{"compound": "cubic CdS(100) deposited on orthorhombic Sr3P4(100)", "method": "ML-r²SCAN+rVV10 with HSE06 band edges", "valence offset (film less substrate) [eV]": -1.13}